Rough figures, taken from calculations and perturbed at random.

Modelling an O_N-P_Si pair in beta-Si3N4 (P63/m, No. 176) (remark: some electrons of O_N–P_Si(-4) may be the host's own; O_N–P_Si(-4) may not be converged; the host may rearrange around O_N(-1); some electrons of P_Si(-3) may be the host's own) with approximate hybrid DFT (HSE06), one finds that the pairing energy for (O_N–P_Si)^-4 from O_N^-1 + P_Si^-3 (energy cost of separating the pair) is 1.2 eV.
Going by approximate r2SCAN+rVV10 with HSE06 band edges, the band offset VBM(Ag4SiO4) − VBM(Si2N2O) for silver orthosilicate (110) on disilicon dinitride oxide (110) should be about 1.13 eV.
Within the approximate hybrid DFT (HSE06) approximation, the metastable (+5/+4) transition level below the conduction band for C on O's site next to Zr on In's site in bixbyite In2O3 (Ia-3) (remark: the host may rearrange around C_O–Zr_In(+5); C_O–Zr_In(+5) may not be converged) takes the value about 0.60 eV.
Checked the approximate r2SCAN+rVV10 interface separation energy for R-3m KBiS2(10-14) on F-43m YNiSb(110) and got 1.4 J m⁻².
The approximate DFT (r2SCAN) functional places the E_seg (relative to bulk In0.5Al0.5As) for C substituting for As or P at the In0.5Al0.5As/InP(001) interface (areal density 1.43 × 10¹⁴ cm⁻²) at 0.15 eV.
Checked the approximate r2SCAN+rVV10 with HSE06 band edges band offset CBM(GaTe) − CBM(HgI2) for a bilayer with gallium telluride on top of mercuric iodide and got about -0.17 eV.
The energy of segregation from the silicon interior to the interface for Na_i at the Ge/Si(111) heterointerface (areal density 1.95 × 10¹⁴ cm⁻²), according to approximate DFT (r2SCAN), is about -0.2 eV.
For the pairing energy for neutral pair from neutral constituents (energy cost of separating the pair) for a Li_Mg-Ti_Mg pair in MgO, the approximate hybrid DFT (HSE06) value is 5.17 eV.
Approximate r2SCAN+rVV10 with HSE06 band edges | copper niobium sulfide (110) on lanthanum hafnate (110) | band offset VBM(Cu3NbS4) − VBM(La2Hf2O7) | 1.9 eV
The approximate hybrid DFT (HSE06) result for the metastable (0/-1) acceptor level below the conduction band of a vacancy of Y next to interstitial H in cubic Y2O3 (Ia-3) is 4.85 eV.
